{"formula": "Eu2Pt3Sc5", "sg": "Cmc21", "xc": "ML-r2SCAN", "predicted VBM–CBM gap [eV]": 0.00}
{"formula": "Ca2CeMoO6", "sg": "P21/c", "xc": "ML-r2SCAN", "predicted VBM–CBM gap [eV]": 0.14}
{"formula": "Co4Ni5SbPd2", "sg": "P21/m", "xc": "ML-r2SCAN", "predicted VBM–CBM gap [eV]": 0.00}
{"formula": "MgGa2Se3", "sg": "P3m1", "xc": "ML-r2SCAN", "predicted VBM–CBM gap [eV]": 1.12}